# Output of a DFT surrogate for known or invented materials (not first-principles results)

Crystal  Method  Remark  Contact angle [degrees]
TiAl (101) bonded to Li2O (110)  ML-r²SCAN+rVV10  this method failed a lab check  107
RuAl (110) bonded to WB (112)  ML-r²SCAN+rVV10  this method failed a lab check  50
Pb (001) bonded to Zr-terminated CaZrO3 (010)  ML-r²SCAN+rVV10  this method failed a lab check  82
Ta(110) on Nb2C(0001) (anti-CdI2 structure)  ML-r²SCAN+rVV10  this method failed a lab check  30
Cu (111) bonded to Sr-terminated SrZrO3 (010)  ML-r²SCAN+rVV10  this method failed a lab check  120
Ti (0001) bonded to MgTiO3 (10−14)  ML-r²SCAN+rVV10  this method failed a lab check  83
Cu3Au(111) on La2SiO5(100) (X1 oxyorthosilicate structure)  ML-r²SCAN+rVV10  this method failed a lab check  116
CoAl (110) bonded to β-gallia-type Ga2O3 (100)  ML-r²SCAN+rVV10  this method failed a lab check  131
Pt3Sn (111) bonded to Ni2Si (101)  ML-r²SCAN+rVV10  this method failed a lab check  14
TiN(001) on OsB2(210) (ruthenium diboride structure)  ML-r²SCAN+rVV10  this method failed a lab check  82
Ta(110) on YSi(111) (CrB structure)  ML-r²SCAN+rVV10  this method failed a lab check  81
Hf(0001) on Ta3N5(110) (pseudobrookite structure)  ML-r²SCAN+rVV10  this method failed a lab check  60
Pd(001) on Zr-ended ZrB2(0001) (aluminium diboride structure)  ML-r²SCAN+rVV10  this method failed a lab check  0
Pt (111) bonded to W2C (101)  ML-r²SCAN+rVV10  this method failed a lab check  2
Al3Sc (111) bonded to ZnF2 (110)  ML-r²SCAN+rVV10  this method failed a lab check  112
Fe (110) bonded to B-terminated AlB2 (10−14)  ML-r²SCAN+rVV10  this method failed a lab check  71
Sr (001) bonded to TaC (110)  ML-r²SCAN+rVV10  this method failed a lab check  0
Tl (0001) bonded to CeO2 (110)  ML-r²SCAN+rVV10  this method failed a lab check  31
Ru (0001) bonded to KCl (001)  ML-r²SCAN+rVV10  this method failed a lab check  149
Pd (111) bonded to Sr-terminated SrSnO3 (010)  ML-r²SCAN+rVV10  this method failed a lab check  115
Bi (0001) bonded to Sr-terminated SrZrO3 (010)  ML-r²SCAN+rVV10  this method failed a lab check  77
Pt (001) bonded to Li3PO4 (010)  ML-r²SCAN+rVV10  this method failed a lab check  133
Au (001) bonded to Zr-terminated Zr2SnC (0001)  ML-r²SCAN+rVV10  this method failed a lab check  0
Al (111) bonded to baddeleyite-type ZrO2 (111)  ML-r²SCAN+rVV10  this method failed a lab check  90
Ni(111) on W2B(101) (CuAl2 structure)  ML-r²SCAN+rVV10  this method failed a lab check  13
Au (001) bonded to Ti2N (111)  ML-r²SCAN+rVV10  this method failed a lab check  5
Pd (001) bonded to NiGe (210)  ML-r²SCAN+rVV10  this method failed a lab check  54
Cu (111) bonded to ThO2 (111)  ML-r²SCAN+rVV10  this method failed a lab check  120
CuPd (110) bonded to BeO (10−10)  ML-r²SCAN+rVV10  this method failed a lab check  123
Ce (001) bonded to TiB (101)  ML-r²SCAN+rVV10  this method failed a lab check  0
Zr (0001) bonded to TiO2-terminated BaTiO3 (001)  ML-r²SCAN+rVV10  this method failed a lab check  43
Sb (0001) bonded to W-terminated WC (0001)  ML-r²SCAN+rVV10  this method failed a lab check  0